| Compound | Symmetry | Functional | Vibrational Helmholtz energy A_vib at 50 K [meV atom⁻¹] |
|---|---|---|---|
| Mg₄TeSe₂O | P4̄m2 | ML-r2SCAN+rVV10 | 40.8 |
| Mg8In18HgSe36 | P-6c2 | ML-r2SCAN+rVV10 | 25.5 |
| NH₄Co(HCO₂)Br₂ | C2/c | ML-r2SCAN+U+rVV10 | 177.4 |
| yttrium palladium antimonide YPdSb₂ | P4/nmm | ML-r2SCAN meta-GGA | 19.4 |
| GdSb3O6 | C2 | ML-r2SCAN meta-GGA | 55.1 |
| Sr-Cu compound SrCu₅ | P6/mmm | ML-r2SCAN meta-GGA | 25.7 |
| barium germanide Ba₃Ge₄ | P4₂/mnm | ML-r2SCAN meta-GGA | 18.1 |
| Ca2YSbO6 | R3 | ML-r2SCAN meta-GGA | 62.4 |